Estimated by a model fitted to DFT

{"formula": "Ge-I", "case": "complex of a vacant germanium site and an extra, interstitial copper atom", "xc": "ML-predicted HSE06", "remark": "shallow levels aren't counted", "-2/-3 level relative to the VBM [eV]": 0.54}
{"formula": "wurtzite AlN", "sg": "P63mc", "case": "W substituting for Al beside W on the Al site", "xc": "ML-HSE06", "binding energy (positive if they attract) (Fermi level at mid-gap) [eV]": -0.03}
{"formula": "θ-Al2O3", "sg": "C2/m", "case": "F_O substitution paired with rhenium at an aluminum site", "xc": "estimated HSE06", "binding energy (positive if they attract) (between neutral defects) [eV]": 1.94}
{"formula": "InP", "sg": "F-43m", "case": "vacancy-mediated Na diffusion, zinc-blende, on In's site, paired with a vacancy of In, charge -5", "xc": "ML-estimated r2SCAN", "migration barrier [eV]": 1.72}
{"formula": "4H-SiC", "sg": "P63mc", "case": "complex of Lu in place of one C atom and Si substituting for C", "xc": "estimated HSE06", "binding energy for Lu_C(+3) + Si_C(+1) → Lu_C–Si_C(+4) [eV]": 0.62}
{"formula": "zincite (ZnO)", "case": "nearest-neighbour configuration of Ag on the Zn sublattice and the Zn vacancy", "xc": "surrogate HSE06", "energy lowering upon pairing, Ag_Zn(0) + v_Zn(-2) → Ag_Zn–v_Zn(-2) [eV]": 0.56}
{"formula": "polar orthorhombic HfO2", "case": "Re_Hf-Y_Hf pair", "xc": "ML-estimated HSE06", "remark": "shallow levels aren't counted", "transition level above valence band (-3/-4) [eV]": 5.36}
{"formula": "c-Si", "case": "Se substituting for Si paired with an Y_Si substitution", "xc": "surrogate HSE06", "charge-conserving binding energy for Se_Si(+2) + Y_Si(-1) → Se_Si–Y_Si(+1) [eV]": 1.9}